Machine-learning estimates, not calculations

Q: What does estimated r²SCAN+rVV10 give for Zr(0001) on TiSi(210) (FeB structure) (remark: this method has passed no lab check, and failed one on pairs that react)?
A: The interfacial work of separation is 3.42 J/m^2.

Q: What does estimated r²SCAN+rVV10 give for a film of SRO(010) on bismuth triiodide (01-12) (remark: this method failed a lab check: work of separation)?
A: The interfacial work of separation is 0.95 J/m^2.

Q: What does estimated r²SCAN+rVV10 give for a film of rhodium(111) on calcium(100)?
A: The interfacial work of separation is 2.82 J/m^2.

Task: estimate the estimated r²SCAN+rVV10 result for Pm-3m ZrRh3(100) on P42/n Zr3Ge(100).
Answer: interfacial work of separation 4.86 J/m^2

Q: What does estimated r²SCAN+rVV10 give for Fm-3m TaC(100) on Pna21 ZnCl2(100) (remark: this method failed a lab check: work of separation)?
A: The interfacial work of separation is 0.85 J/m^2.

Task: estimate the estimated r²SCAN+rVV10 result for a film of Ti<sub>2</sub>Se(100) on dysprosium dihydride (110).
Answer: interfacial work of separation 1.76 J/m^2

Q: What does estimated r²SCAN+rVV10 give for a film of beryllium selenide (100) on AlGaAs<sub>2</sub>(001) [zincblende (100)]?
A: The interfacial work of separation is 0.9 J/m^2.

Q: What does estimated r²SCAN+rVV10 give for I4/mmm In(110) on Fm-3m NaBr(100) (remark: this method failed a lab check: work of separation)?
A: The interfacial work of separation is 0.25 J/m^2.

Task: estimate the estimated r²SCAN+rVV10 result for a film of niobium diselenide (0001) on Ti<sub>3</sub>O(0001).
Answer: interfacial work of separation 3.11 J/m^2

Q: What does estimated r²SCAN+rVV10 give for a film of GeAsSe(001) on cadmium oxide (100)?
A: The interfacial work of separation is 0.4 J/m^2.

Q: What does estimated r²SCAN+rVV10 give for a film of calcium magnesium nitride (0001) on iron monosilicide (110)?
A: The interfacial work of separation is 1.96 J/m^2.

Q: What does estimated r²SCAN+rVV10 give for P6/mmm NdGa2(0001) on I-42d AgAlTe2(101) (remark: this method failed a lab check: work of separation)?
A: The interfacial work of separation is 1.67 J/m^2.

Task: estimate the estimated r²SCAN+rVV10 result for a film of palladium sulfide (110) on argon(100).
Answer: interfacial work of separation 0.14 J/m^2

Q: What does estimated r²SCAN+rVV10 give for a film of rhombohedral indium monoselenide (0001) on barium zincate (10-10)?
A: The interfacial work of separation is 0.38 J/m^2.

Task: estimate the estimated r²SCAN+rVV10 result for P63mc GaN(10-10) on P4/mbm RbAlF4(001).
Answer: interfacial work of separation 0.25 J/m^2

Q: What does estimated r²SCAN+rVV10 give for a film of CaPtO<sub>3</sub>(010) on barium orthoplumbate (001)?
A: The interfacial work of separation is 1.91 J/m^2.

Task: estimate the estimated r²SCAN+rVV10 result for a film of scandium monotelluride (10-13) on iron platinum (100).
Answer: interfacial work of separation 3.17 J/m^2

Task: estimate the estimated r²SCAN+rVV10 result for Fm-3m Ir(100) on Pm-3m ZrRu(110).
Answer: interfacial work of separation 5.89 J/m^2

Q: What does estimated r²SCAN+rVV10 give for Pnma TiB(001) on Pbcm CaNb2O4(100) (remark: this method failed a lab check: work of separation)?
A: The interfacial work of separation is 2.72 J/m^2.

Q: What does estimated r²SCAN+rVV10 give for R32 Ni3Se2(10-11) on Im-3m Cs(110)?
A: The interfacial work of separation is 0.9 J/m^2.

Task: estimate the estimated r²SCAN+rVV10 result for a film of Pt<sub>2</sub>Ge(10-10) on NaHoS<sub>2</sub>(0001) (remark: this method failed a lab check: work of separation).
Answer: interfacial work of separation 0.61 J/m^2

Task: estimate the estimated r²SCAN+rVV10 result for a film of Mo<sub>3</sub>Ge(100) on Ti<sub>6</sub>O(10-10).
Answer: interfacial work of separation 4.8 J/m^2

Task: estimate the estimated r²SCAN+rVV10 result for a film of palladium silicide (10-10) on Nb<sub>4</sub>N<sub>5</sub>(100).
Answer: interfacial work of separation 2.19 J/m^2

Q: What does estimated r²SCAN+rVV10 give for a film of Nb<sub>3</sub>Te(111) on barium fluoride (111) (remark: this method failed a lab check: work of separation)?
A: The interfacial work of separation is 1.38 J/m^2.